Machine-learning estimates, not calculations

| formula | system | functional | result |
|---|---|---|---|
| 4H-SiC | Si on C's site next to Te on Si's site | surrogate HSE06 | binding energy (attraction positive) for Si_C(0) + Te_Si(+2) → Si_C–Te_Si(+2) 0.53 eV |
| θ-Al2O3 | Mo occupying one Al site and Hf occupying one Al site side by side | surrogate HSE06 | stabilization energy of the pair in Hf_Al(+1) + Mo_Al(0) → Hf_Al–Mo_Al(+1) 0.26 eV |